These calculated values have been blurred a little, so none is exact

Within approximate HSE06 hybrid DFT, V_Si–O_i in 4H-carborundum (No. 186) (remark: v_Si–O_i(-2) can rearrange into a lower defect; v_Si–O_i can rearrange into a lower defect; v_Si(-4) may not be converged; v_Si can rearrange into a lower defect) is found to have a pairing energy for EF at the CBM (positive if bound) of 0.43 eV. Mg_Al–Mg_Al in w-aluminium nitride was studied in approximate HSE06 hybrid DFT, where its trap level Et − Ev (1+/0) equals 0.12 eV. Within approximate r2SCAN meta-GGA, Hf diffusing interstitially in α-quartz silicon(IV) oxide (doubly positive) (remark: The lowest form's or the saddle's largest moves, in the smaller cell and then in HSE06, add up to over 0.8 Å, so HSE06's value is less sure; At the highest saddle the closed shell isn't the lowest electronic state) is found to have a [0 0 1] migration barrier of 1.96 eV. A Ta_Hf center in o-hafnium dioxide (No. 29) was studied in approximate HSE06 hybrid DFT, where its trap depth Ec − Et (0/1−) equals 1.27 eV. Within approximate HSE06 hybrid DFT, Ca on Al's site next to Cl on O's site in alpha-Al2O3 (R-3c) is found to have a pairing energy for Ca_Al¹⁺ + Cl_O¹⁺ ⇌ (Ca_Al-Cl_O)²⁺ (positive if bound) of 0.58 eV. Within approximate HSE06 hybrid DFT, In_Ga–V_Ga in hexagonal gallium mononitride (remark: In_Ga–v_Ga can rearrange into a lower defect) is found to have a pairing energy for In_Ga⁰ + V_Ga²⁻ ⇌ (In_Ga-V_Ga)²⁻ (positive if bound) of 0.04 eV. As_Si–Zn_Si in elemental silicon-I was studied in approximate HSE06 hybrid DFT, where its pairing energy for neutral defects (positive if bound) equals 2.22 eV.